Approximate values: calculated results with some random noise added.

Within the approximate r²SCAN+rVV10 with HSE06 band edges approximation, the ΔE$_v$ (bottom layer relative to the top layer) for LaOCl/ZrS$_3$ bilayer (remark: this method failed a lab check: barrier for holes) takes the value about 1.55 eV.
Evaluating the ΔE$_v$ (bottom layer relative to the top layer) for CaFI on In2Se3-oct (remark: this method failed a lab check: barrier for holes) with approximate r²SCAN+rVV10 with HSE06 band edges gives about -0.3 eV.
Note that the approximate r²SCAN+rVV10 with HSE06 band edges ΔE$_v$ (bottom layer relative to the top layer) for MoSeTe/PtSTe bilayer (remark: this method failed a lab check: barrier for holes) is about -0.16 eV.
For MoSSe on WSSe (remark: this method failed a lab check: barrier for holes), the approximate r²SCAN+rVV10 with HSE06 band edges ΔE$_v$ (bottom layer relative to the top layer) is about 0.93 eV.
Approximate r²SCAN+rVV10 with HSE06 band edges ΔE$_v$ (bottom layer relative to the top layer) for WTe$_2$/MoSeS bilayer (remark: this method failed a lab check: barrier for holes): -1.2 eV.
The table lists the approximate r²SCAN+rVV10 with HSE06 band edges ΔE$_v$ (bottom layer relative to the top layer) for WS$_2$/BiTeCl bilayer (remark: this method failed a lab check: barrier for holes) as -1.87 eV.
The ΔE$_v$ (bottom layer relative to the top layer) that approximate r²SCAN+rVV10 with HSE06 band edges assigns to GeSe on WS2 (remark: this method failed a lab check: barrier for holes) is about -0.78 eV.
In the case of In2Se3-oct on GeSe (remark: unreliable, as it has next to no gap; this method failed a lab check: barrier for holes), the ΔE$_v$ (bottom layer relative to the top layer) from approximate r²SCAN+rVV10 with HSE06 band edges is about 1.5 eV.
Based on approximate r²SCAN+rVV10 with HSE06 band edges, the ΔE$_v$ (bottom layer relative to the top layer) for BiTeCl/GaSe bilayer (remark: this method failed a lab check: barrier for holes) is estimated at 0.87 eV.
Within the approximate r²SCAN+rVV10 with HSE06 band edges approximation, the ΔE$_v$ (bottom layer relative to the top layer) for MoSi$_2$N$_4$/SnS$_2$ bilayer (remark: this method failed a lab check: barrier for holes) takes the value -0.9 eV.
Question: For MoSeS/PtSTe bilayer (remark: this method failed a lab check: barrier for holes), what is the ΔE$_v$ (bottom layer relative to the top layer) in approximate r²SCAN+rVV10 with HSE06 band edges? Answer: 1.16 eV.
Approximate r²SCAN+rVV10 with HSE06 band edges predicts the ΔE$_v$ (bottom layer relative to the top layer) for MoTeSe/ZrSSe bilayer (remark: this method failed a lab check: barrier for holes) to be about -0.39 eV.
The approximate r²SCAN+rVV10 with HSE06 band edges functional places the ΔE$_v$ (bottom layer relative to the top layer) for PtSTe on HfSSe (remark: this method failed a lab check: barrier for holes) at -1.05 eV.
For the ΔE$_v$ (bottom layer relative to the top layer) for Mo$_{0.75}$W$_{0.25}$Se$_2$/ZrS$_2$ bilayer (remark: this method failed a lab check: barrier for holes), the approximate r²SCAN+rVV10 with HSE06 band edges value is -1.75 eV.
Going by approximate r²SCAN+rVV10 with HSE06 band edges, the ΔE$_v$ (bottom layer relative to the top layer) for SnSe$_2$/ZrNCl bilayer (remark: this method failed a lab check: barrier for holes) should be -0.9 eV.
The short answer is that the approximate r²SCAN+rVV10 with HSE06 band edges ΔE$_v$ (bottom layer relative to the top layer) for SnSe$_2$/CdPSe$_3$ bilayer (remark: this method failed a lab check: barrier for holes) is about 0.25 eV.
